Surrogate-model predictions

Task: estimate the estimated HSE06 hybrid DFT result for an As-on-Cu substitution complexed with a B-on-Cu substitution in Cu$_{2}$O (Pn$\bar{3}$m, no. 224) (remark: shallow levels aren't counted).
Answer: (+1/0) level relative to the valence band maximum 1.36 eV

Task: estimate the estimated HSE06 hybrid DFT result for Nb on Al's site next to interstitial Na in zinc-blende AlAs (F-43m) (remark: shallow levels aren't counted).
Answer: (+2/+1) level's depth below the conduction band minimum 1.4 eV

Q: What does ML-HSE06 hybrid DFT give for a rhenium–tin defect pair (Re_Si–Sn_Si) in quartz (SiO₂) (P3₂21) (remark: shallow levels aren't counted)?
A: The (+3/+2) level relative to the valence band maximum is 0.63 eV.

Q: What does estimated HSE06 hybrid DFT give for Se migration by the interstitial mechanism in LaAlO3 (R-3c) (rhombohedral, charge +2)?
A: The migration barrier is 1.65 eV.